Machine-learning estimates, not calculations

Compound & Method & Remark & Result \\
\hline
KNbO$_3$(100)/NaTmS$_2$(10-14) stack & ML-predicted r2SCAN+rVV10 & - & work of interfacial separation 0.46 J/m2 \\
Ho$_2$O$_2$Se(0001)/Cs$_2$S(001) stack & ML-predicted r2SCAN+rVV10 & - & work of interfacial separation 0.31 J/m2 \\
Na(111)/Cr$_2$AlC(0001) stack & ML-predicted r2SCAN+rVV10 & - & work of interfacial separation 1.28 J/m2 \\
Ta$_2$B(211)/Mo$_2$N(101) stack & ML-predicted r2SCAN+rVV10 & - & work of interfacial separation 5.35 J/m2 \\
Pnma Ni2Si(001) on P63/mmc Pt2B(0001) & ML-predicted r2SCAN+rVV10 & - & work of interfacial separation 4 J/m2 \\
Ti$_2$O(10-10)/MoN(11-20) stack & ML-predicted r2SCAN+rVV10 & - & work of interfacial separation 5.46 J/m2 \\
Ta$_2$C(0001)/Y$_6$WO$_{12}$(11-20) stack & ML-predicted r2SCAN+rVV10 & this method failed a lab check: work of separation & work of interfacial separation 1.54 J/m2 \\
SrHg(111)/ScPt(111) stack & ML-predicted r2SCAN+rVV10 & - & work of interfacial separation 2.04 J/m2 \\
GaAs(111)B/ThO$_2$(111) stack & ML-predicted r2SCAN+rVV10 & - & work of interfacial separation 0.95 J/m2 \\
Ti$_2$AlC(0001)/CoPt(001) stack & ML-predicted r2SCAN+rVV10 & - & work of interfacial separation 5.44 J/m2 \\
Ca$_3$SiO(001)/SiGe(110) stack & ML-predicted r2SCAN+rVV10 & - & work of interfacial separation 1.69 J/m2 \\
In(001)/MnS(100) stack & ML-predicted r2SCAN+rVV10 & this method failed a lab check: work of separation & work of interfacial separation 0.57 J/m2 \\
HoMg(110)/ScB$_{12}$(110) stack & ML-predicted r2SCAN+rVV10 & - & work of interfacial separation 3.93 J/m2 \\
Ti$_8$C$_5$(01-12)/Ba$_3$P$_4$(110) stack & ML-predicted r2SCAN+rVV10 & this method failed a lab check: work of separation & work of interfacial separation 1.81 J/m2 \\
CdP$_2$(100)/Na$_2$PtO$_2$(001) stack & ML-predicted r2SCAN+rVV10 & - & work of interfacial separation 0.43 J/m2 \\
A15 W(110)/In$_2$O$_3$(110) stack & ML-predicted r2SCAN+rVV10 & this method failed a lab check: work of separation & work of interfacial separation 3.37 J/m2 \\
α-W(110)/trigonal La$_2$O$_3$(01-11) stack & ML-predicted r2SCAN+rVV10 & this method failed a lab check: work of separation & work of interfacial separation 1.5 J/m2 \\
AgAlO$_2$(10-10)/Cu$_2$ZnGeSe$_4$(101) stack & ML-predicted r2SCAN+rVV10 & - & work of interfacial separation 0.66 J/m2 \\
NdRhO$_3$(001)/La$_2$O$_2$S(01-11) stack & ML-predicted r2SCAN+rVV10 & - & work of interfacial separation 1.32 J/m2 \\
Ge(110)/monoclinic Al$_2$O$_3$(100) stack & ML-predicted r2SCAN+rVV10 & - & work of interfacial separation 0.31 J/m2 \\
Ag(110)/SmRh(110) stack & ML-predicted r2SCAN+rVV10 & - & work of interfacial separation 2.26 J/m2 \\
YPd$_3$(100)/ScF$_3$(100) stack & ML-predicted r2SCAN+rVV10 & this method failed a lab check: work of separation & work of interfacial separation 0.98 J/m2 \\
TaRu(101)/MgCl$_2$(0001) stack & ML-predicted r2SCAN+rVV10 & this method failed a lab check: work of separation & work of interfacial separation 0.28 J/m2 \\
Mg$_2$Si(110)/AgCoO$_2$(0001) stack & ML-predicted r2SCAN+rVV10 & - & work of interfacial separation 1.9 J/m2 \\
Ir(111)/GaAs(110) stack & ML-predicted r2SCAN+rVV10 & this method failed a lab check: work of separation & work of interfacial separation 2.48 J/m2 \\
Fe$_3$Al(100)/LaSF(001) stack & ML-predicted r2SCAN+rVV10 & this method failed a lab check: work of separation & work of interfacial separation 2.01 J/m2 \\
I4/mmm NbPd3(101) on P42/mnm MnO2(100) & ML-predicted r2SCAN+rVV10 & this method failed a lab check: work of separation & work of interfacial separation 3.84 J/m2 \\
Zn(0001)/A15 W(111) stack & ML-predicted r2SCAN+rVV10 & - & work of interfacial separation 3.89 J/m2 \\
Ag(100)/ZrB$_{12}$(100) stack & ML-predicted r2SCAN+rVV10 & - & work of interfacial separation 1.97 J/m2 \\
Y(0001)/BaO-terminated BaTiO$_3$(001) (cubic perovskite structure) & ML-predicted r2SCAN+rVV10 & this method failed a lab check: a work of adhesion's change between two substrates & work of separation (WoS) 1.05 J/m2 \\
Pt$_3$Si(10-1)/CsO(010) stack & ML-predicted r2SCAN+rVV10 & this method failed a lab check: work of separation & work of interfacial separation 1.23 J/m2 \\
α-W(110)/ZrC(100) stack & ML-predicted r2SCAN+rVV10 & - & work of interfacial separation 3.68 J/m2 \\